A machine-learned model estimated all of the following values to approximate the stated functional; they are not calculations or measurements. Some random noise has been added.

With exchange and correlation described by ML-predicted HSE06, the interstitial-to-cluster binding energy for Si containing an interstitial Zn atom attached to a complex of one vacancy and four Ga on adjoining lattice sites (remark: all defects neutral) is 2.78 eV.
The ML-predicted r2SCAN+rVV10 relaxed separation work (lower of the values for leaving the impurity on the film or on the substrate) for Au(111) on PdSi(111) (MnP structure) with H at 1.06 monolayer coverage where the two meet (remark: this method has passed no lab check, and failed one on pairs that react) is 1.1 J/m2.
Our ML-predicted HSE06 estimate of the association energy (energy released on pairing, with all species neutral) for the Ti interstitial as a nearest neighbour of the Hf interstitial in GaP is 0.9 eV.
The table lists the ML-predicted HSE06 neutral-interstitial binding energy for the Na interstitial added to a cluster of one In substituted next to a vacancy in silicon as 1.75 eV.
For Bi on a host lattice site sitting between the Ta2AlC film and the Si(001) surface (remark: an idealized interface), the segregation energy (dopant energy at the best interface site minus that inside the semiconductor) at the ML-predicted r2SCAN level of theory is about -0.4 eV.
The binding energy (drop in energy from two distant neutral defects to one neutral pair) that ML-predicted HSE06 assigns to a complex of one vanadium atom in place of a host Mo atom and Ti substituting for Mo at nearest-neighbour separation in bulk 2H-MoS2 is 0.4 eV.
Note on the nearest-neighbour pair of the Be-on-Ge substitution and one Ag atom in an interstitial position in SiGe (F-43m): association energy (energy released on pairing, with all species neutral) with ML-predicted HSE06 is 1.8 eV.
For the Se-on-Ge substitution at the buried interface of Mo3Si-covered Ge(111) (remark: an idealized interface), ML-predicted r2SCAN gives the interface segregation energy (lowest-energy interface site minus semiconductor bulk site) as -2.6 eV.
Here the neutral-pair binding energy (positive when the pair is more stable than its separate neutral parts) for the nearest-neighbour configuration of the Zn_Ge substitutional defect and a single W atom replacing Ge in germanium is given by ML-predicted HSE06 as 0.08 eV.
Estimated complex binding energy (sum of the two neutral formation energies minus that of the neutral pair) for ZnS with the Mo_i defect sitting right next to a single Li atom replacing Zn (ML-predicted HSE06): about 3.7 eV.
For the work of separation after relaxation of Sb(0001) on delafossite-type PdCoO2(01-12) with O at a dose of 1.2e15 cm^-2 trapped beneath the film (remark: this method has passed no lab check, and failed one on pairs that react), ML-predicted r2SCAN+rVV10 yields about 1.32 J/m².
Turning to the RuAl(110)/ZrO2(111) (baddeleyite structure) interface after the addition of N at a coverage of 1/4 ML (remark: this method failed a lab check: a work of adhesion's change between two substrates), the ML-predicted r2SCAN+rVV10 work of separation (relaxed separated slabs minus the joined interface, per unit area, with the impurity on its preferred side) amounts to 1.6 J/m².
With the ML-predicted HSE06 functional, the binding energy (separated minus paired, all defects neutral) for the first-neighbour pair formed by substitutional Na on the Ti site and the Y_Ti substitutional defect in TiO2 (P42/mnm) works out to -0.86 eV.
The ML-predicted r2SCAN+rVV10 functional places the relaxed work of separation for the Os(0001)-on-TiO2(100) (rutile structure) interface carrying 7.4e14 F atoms per square centimetre (remark: this method failed a lab check: a work of adhesion's change between two substrates) at 2.3 J/m².
Using ML-predicted r2SCAN, we find that the interfacial work of separation (both surfaces relaxed, impurity retained by the one that binds it more strongly) for the interface between Au(111) and rutile-type SnO2(101) containing 0.80 ML of B (remark: not checked against measurements) is 1.10 J/m2.
The ML-predicted r2SCAN number for the bulk-to-interface transfer energy (dopant energy at the best interface site minus that in the semiconductor) of the alpha-FeSi2/SiGe(001) heterointerface hosting an interstitial Li atom (remark: an idealized interface) is about -1.2 eV.
The value we adopt for the ML-predicted HSE06 pairing energy (isolated neutral defects minus neutral pair, positive if bound) of one Bi atom in place of a host W atom as a nearest neighbour of an added Cr atom on top of the layer in monolayer WSe2 is about 2.55 eV.
